formula, symmetry, case, functional, remark, result
Hf2C, R-3m, (10-14) surface, ML-r2SCAN meta-GGA, -, E_surf 2.02 J m⁻²
Sr5OS4, No. 79, -, ML-rev-vdW-DF2, -, ΔHf -2.36 eV per atom
InBF4, Pmn21, -, ML-r2SCAN meta-GGA, -, valence-band hole effective mass 3.9 m_0
ordered Bi2Te0.5Se2.5, No. 12, -, ML-r2SCAN and r2SCAN+rVV10, -, ion-clamped dielectric constant 21.4
RhTiSb, No. 216, -, ML-HSE06 hybrid DFT, -, predicted bandgap 1.51 eV
LaSc4Zn5, No. 123, -, ML-r2SCAN meta-GGA, -, B0 73 GPa
Na0.5Ag0.5NbO3/SrTiO3 heterostructure (substrate: KTaO3(001)), -, -, an ML model of a dielectric-dependent hybrid + spin-orbit coupling, this method failed a lab check, barrier height for holes going from Na0.5Ag0.5NbO3 to SrTiO3 0.31 eV
NiAl(110) on CdF2(110) (fluorite structure), -, -, ML-r2SCAN+rVV10 with HSE06 band edges, -, electron barrier height 0.13 eV
Ca2IrGa6, No. 12, -, ML-r2SCAN meta-GGA, -, B0 77 GPa
Zr5ScBe2Al7B38, No. 71, -, ML-r2SCAN meta-GGA, -, shear modulus G 150 GPa
melt-quenched amorphous Ge28As9Te47S16 (at.%), -, -, ML-r2SCAN+D3, a learned potential made the glass, E_form 0.00 eV per atom
KHgAlF6, No. 163, -, ML-HSE06 hybrid DFT, -, ion-clamped dielectric constant 2.04